formula & space group & theory & interband ε2 (3 eV) \\
\hline
Ge$_{15}$Mo & #65 & ML-r²SCAN & 20.5 \\
vanadium nickel germanide (VNi$_{12}$Ge$_3$) & #123 & ML-r²SCAN & 13.0 \\